Learned estimates of DFT results for possibly hypothetical materials (not first-principles results).

| Formula | Symmetry | Functional | Room-temperature resistivity [uOhm cm] |
|---|---|---|---|
| La3Ir4Ga2 | C2/m, no. 12 | ML-r²SCAN | 91 |
| Y6Fe2Cu2Ge7Pt7 | Cmcm, no. 63 | ML-r²SCAN | 82 |
| Ti6InIr2 | P-62m, no. 189 | ML-r²SCAN | 84 |
| SrAu4P3 | P4/mmm, no. 123 | ML-r²SCAN | 46 |
| MnGa2Al | P-1, no. 2 | ML-r²SCAN | 66 |
| Mn2AsP | Pmmn | ML-r²SCAN | 43 |
| Ti3ZnN | P6_3/mmc, no. 194 | ML-r²SCAN | 67 |
| BaZn2Si2 | P4/nmm | ML-PBEsol with spin–orbit coupling | 21 |
| RhPt2 | I4/mmm, no. 139 | ML-PBEsol with spin–orbit coupling | 8 |
| GaSi | Im-3m, no. 229 | ML-r²SCAN | 10 |
| La3GeS2 | P42/mmc | ML-PBEsol | 26 |
| PdAl2 | Imma | ML-r²SCAN | 9 |
| Sr2Ti2Nb2Zn3Si9 | P4/n | ML-r²SCAN | 57 |
| Ru4Al3As | R3, no. 146 | ML-PBEsol | 55 |
| Nd2Ni6GaAl9 | P-62c | ML-r²SCAN | 20 |
| Y15ErAl7Ga | P63mc | ML-r²SCAN | 187 |
| TbAl2Si2 | P-3m1, no. 164 | ML-r²SCAN | 15 |
| DyAlGa3Ag2Pt | Pmm2, no. 25 | ML-r²SCAN | 20 |
| Zr12BC6N5 | P-3m1, no. 164 | ML-r²SCAN | 21 |
| ScFeCo2 | I4/mmm, no. 139 | ML-PBEsol | 13 |
| SrCd2 | P6_3/mmc, no. 194 | ML-r²SCAN | 32 |
| Hf4Cd3PbN2 | P-3m1, no. 164 | ML-r²SCAN | 22 |
| LaYAuZn | P4mm, no. 99 | ML-r²SCAN | 50 |
| Zr3C2N | C2/c, no. 15 | ML-r²SCAN | 14 |
| Hf3AlC2 | P63/mmc | ML-r²SCAN | 20 |
| Gd3GaSe | Pm-3m, no. 221 | ML-PBEsol | 67 |
| Ba3In11 | Immm, no. 71 | ML-r²SCAN | 53 |
| BaAg5 | P6/mmm, no. 191 | ML-PBEsol | 19 |
| La3TaMn3Ni3Sn3 | P4/mmm | ML-r²SCAN | 116 |
| ErCoGa5 | P4/mmm, no. 123 | ML-r²SCAN | 13 |
| Ga5Ge3Ni | P6_3/mcm, no. 193 | ML-r²SCAN | 37 |
| SrAg2 | Imma, no. 74 | ML-r²SCAN | 10 |